Surrogate-model predictions for known or invented materials (not simulated directly).

As1 Cd1 K1 Na1 Sb1 Sr1 (Pmc2_1) by ML-r2SCAN meta-GGA → G-modulus 19 GPa